{"compound": "single-layer PdSe2 contacted by NiSi2(111)", "method": "ML-r2SCAN+rVV10 with HSE06 band edges", "remark": "this method failed a lab check", "Schottky barrier height for electrons [eV]": 0.98}
{"compound": "single-layer WS2 contacted by ZrSiSe", "method": "ML-r2SCAN+rVV10 with HSE06 band edges", "remark": "this method failed a lab check", "Schottky barrier height for electrons [eV]": 1.16}
{"compound": "single-layer TiS3 contacted by NbSe2", "method": "ML-r2SCAN+rVV10 with HSE06 band edges", "remark": "this method failed a lab check", "Schottky barrier height for electrons [eV]": 0.85}
{"compound": "monolayer phosphorene on graphite", "method": "ML-r2SCAN+rVV10 with HSE06 band edges", "remark": "this method failed a lab check", "Schottky barrier height for electrons [eV]": 0.74}
{"compound": "single-layer arsenene contacted by Ca2N", "method": "ML-r2SCAN+rVV10 with HSE06 band edges", "remark": "this method failed a lab check", "Schottky barrier height for electrons [eV]": 0.56}
{"compound": "monolayer MoSe2 on VTe2", "method": "ML-r2SCAN+rVV10 with HSE06 band edges", "remark": "this method failed a lab check", "Schottky barrier height for electrons [eV]": 1.03}
{"compound": "single-layer Bi2Se3 contacted by Pd(111)", "method": "ML-r2SCAN+rVV10 with HSE06 band edges", "remark": "this method failed a lab check", "Schottky barrier height for electrons [eV]": -0.49}
{"compound": "single-layer PtS2 contacted by TiS2", "method": "ML-r2SCAN+rVV10 with HSE06 band edges", "remark": "this method failed a lab check", "Schottky barrier height for electrons [eV]": 1.56}
{"compound": "monolayer InSe on VSe2", "method": "ML-r2SCAN+rVV10 with HSE06 band edges", "remark": "this method failed a lab check", "Schottky barrier height for electrons [eV]": 1.05}
{"compound": "monolayer ZrSe3 on Ti2CCl2", "method": "ML-r2SCAN+rVV10 with HSE06 band edges", "remark": "this method failed a lab check", "Schottky barrier height for electrons [eV]": 0.41}
{"compound": "single-layer GaTe contacted by IrTe2", "method": "ML-r2SCAN+rVV10 with HSE06 band edges", "remark": "this method failed a lab check", "Schottky barrier height for electrons [eV]": 1.06}
{"compound": "single-layer GeS contacted by ZrC(100)", "method": "ML-r2SCAN+rVV10 with HSE06 band edges", "remark": "this method failed a lab check", "Schottky barrier height for electrons [eV]": 1.21}
{"compound": "single-layer GaS contacted by Ag(110)", "method": "ML-r2SCAN+rVV10 with HSE06 band edges", "remark": "this method failed a lab check", "Schottky barrier height for electrons [eV]": 0.39}
{"compound": "single-layer phosphorene contacted by Rh(100)", "method": "ML-r2SCAN+rVV10 with HSE06 band edges", "remark": "this method failed a lab check", "Schottky barrier height for electrons [eV]": 0.38}
{"compound": "single-layer antimonene contacted by Ru(11-20)", "method": "ML-r2SCAN+rVV10 with HSE06 band edges", "remark": "this method failed a lab check", "Schottky barrier height for electrons [eV]": 1.01}
{"compound": "single-layer GaTe contacted by Ti(11-20)", "method": "ML-r2SCAN+rVV10 with HSE06 band edges", "remark": "this method failed a lab check", "Schottky barrier height for electrons [eV]": 1.22}
{"compound": "single-layer ZrS2 contacted by PdTe2", "method": "ML-r2SCAN+rVV10 with HSE06 band edges", "remark": "this method failed a lab check", "Schottky barrier height for electrons [eV]": 0.30}
{"compound": "monolayer Bi2Te3 on Sn(100)", "method": "ML-r2SCAN+rVV10 with HSE06 band edges", "remark": "this method failed a lab check", "Schottky barrier height for electrons [eV]": -0.65}
{"compound": "monolayer HfSe2 on Pd(110)", "method": "ML-r2SCAN+rVV10 with HSE06 band edges", "remark": "this method failed a lab check", "Schottky barrier height for electrons [eV]": 0.40}
{"compound": "single-layer GaSe contacted by Ru(10-10)", "method": "ML-r2SCAN+rVV10 with HSE06 band edges", "remark": "this method failed a lab check", "Schottky barrier height for electrons [eV]": 0.97}
{"compound": "single-layer WSe2 contacted by Ti2CCl2", "method": "ML-r2SCAN+rVV10 with HSE06 band edges", "remark": "this method failed a lab check", "Schottky barrier height for electrons [eV]": 1.25}
{"compound": "single-layer WSSe (S side down) contacted by Cu3Au(111)", "method": "ML-r2SCAN+rVV10 with HSE06 band edges", "remark": "this method failed a lab check", "Schottky barrier height for electrons [eV]": 0.47}
{"compound": "single-layer GaSe contacted by Rh(100)", "method": "ML-r2SCAN+rVV10 with HSE06 band edges", "remark": "this method failed a lab check", "Schottky barrier height for electrons [eV]": 1.09}
{"compound": "single-layer ZrSe2 contacted by Ir(110)", "method": "ML-r2SCAN+rVV10 with HSE06 band edges", "remark": "this method failed a lab check", "Schottky barrier height for electrons [eV]": 0.48}